Machine-learning estimates (not first-principles results)

When AlV₂Si₄N₉ (space group #156) is calculated with ML-r²SCAN, the room-temperature resistivity is 51 uOhm cm.
We ran ML-r²SCAN+rVV10 with HSE06 band edges on a film of Sb₂Te(0001) (P3̄m1) on MgPdF₆(011̄2) (R3̄) (remark: this method failed a lab check) and found that its electron Schottky barrier is 0.7 eV.
We ran ML-r²SCAN on Al2Cu3As4O12 (space group Cmce) (temperature: 300) and found that its mean κ_lat at 300 K with no phonon–isotope scattering (r2SCAN phonon BTE) is 5 W/mK.
When NbNi₄Al (space group #12) is calculated with ML-r²SCAN, the Drude plasma energy ħΩ_p is 3.8 eV.
We ran ML-r²SCAN on the (101) surface of CsIn2SbAs (space group I4mm) and found that its work function is 3.0 eV.
We ran ML-r²SCAN+rVV10 on Be(0001) deposited on ZrN(110) (rock salt type) (remark: this method failed a lab check) and found that its work of separation (WoS) is 3.0 J/m2.
We ran ML-r²SCAN+rVV10 on Y₂RhFe (space group #225) and found that its predicted band gap is 0.0 eV.
We ran ML-r²SCAN+rVV10 on Al(001) deposited on Al-ended Ti₂AlC(0001) (211 MAX type) (remark: this method failed a lab check) and found that its work of separation (WoS) is 2.2 J/m2.
We ran ML-r²SCAN on Hf3In20Ga2Sb5 (space group F-43m) and found that its Drude plasma energy ħΩ_p is 3.0 eV.
We ran ML-r²SCAN on Ca₆Sc₃VZn₃Ag₄ (space group #1) and found that its formation energy per atom is -0.2 eV atom⁻¹.
We ran ML-r²SCAN on a neutral O vacancy in Rb4Nb4O13 (space group Pmma) (O-rich) and found that its E_form is 0.1 eV.
We ran ML-r²SCAN+rVV10 on the CoGa(110) (Pm3̄m)/Al₂O₃(100) (C2/m) interface (remark: this method failed a lab check) and found that its work of interfacial separation is 0.5 J/m2.
When C13H23BN2 (space group Pmn21) is calculated with ML-r²SCAN+rVV10, the hole eff. mass is 7 m0.
We ran ML-r²SCAN+rVV10 on Os(0001) deposited on NaTaO₃(001) (orthorhombic perovskite type) (remark: this method failed a lab check) and found that its work of separation (WoS) is 1.3 J/m2.
We ran ML-r²SCAN on a learned potential's paths on Pb migration by the vacancy mechanism in Pb4Zr3HfO12 (space group I4mm) (charge: 2, path: the easiest) and found that its diffusion barrier is 3.0 eV.
We ran ML-HSE06 on Sr₃Mg₄Be₂N₆ (space group #12) and found that its predicted band gap is 2.8 eV.